Machine-learning estimates, not calculations

compound; functional; remark; work of separation [J m⁻²]
Fddd TiGe2(010) on P41212 SiO2(101); ML-predicted r²SCAN+rVV10; this method failed a lab check: work of separation; 2.15
Fm-3m CoSi2(111) on Pnma Co2Si(001); ML-predicted r²SCAN+rVV10; -; 3.47